Machine-learning estimates for real and hypothetical materials:

Formula & Symmetry & Case & Method & Remark & Formation energy in the +1 charge state with the Fermi level at the valence band maximum [eV] \\
\hline
Mg4SSe3 & P-43m & S on Mg's site, in the growth that favours it most & ML-r²SCAN+rVV10 with HSE06 band edges & further charges may be stable & 1.6 \\